Estimates, from a fitted model

Example 2.3. As0.4Tl1.6Se3 has an ML-estimated work function of 5.75 eV.
CdCr₂Te₄ has an ML-estimated total thermal conductivity of 0.0241 W/(cm K).
Update: TlSb5 ML-estimated electrical resistivity is 53 μΩ·cm.
It is known that Ni₁.₇₃Rh₀.₂₇Si [P6̄2m] has an ML-estimated lattice constant a of 6.83 Å.
AlSb₀.₈As₀.₂ exhibits an ML-estimated band gap of 1.9 eV.
Hg₀.₈₇Cd₀.₁₃Te has an ML-estimated thermal conductivity of 0.0072 W/(cm K).
Recall: the ML-estimated lattice parameter a of BaTi₀.₉₄Sn₀.₀₆O₃ (R3m) is 5.641 Å.
The material of interest, Li₀.₆Ca₀.₀₂Ni₀.₉₈O₂, has an ML-estimated enthalpy of formation from the elements of -1.36 eV/atom.
BaTi₀.₄Gd₀.₆CuSe₃ (Cmcm); ML-estimated fundamental gap; 1.4 eV
The ML-estimated bandgap of Al2Cd0.97Hg0.03Te4 (room temperature) is 2.23 eV.
Reminder to self: ML-estimated high-frequency dielectric constant of Ti₄Y₄Tb₂O₁₇ = 5.3.
<!-- PdMnHf [P6̄2c] ML-estimated lattice parameter c: 7.16 angstroms -->